Approximate values from a learned model for real and hypothetical materials

At the ML-r2SCAN+rVV10 with HSE06 band edges level, RbBr (110)/ScAlN$_{2}$ (010) [wurtzite (10-10)] shows a valence-band offset (RbBr minus ScAlN$_{2}$) of -2.72 eV.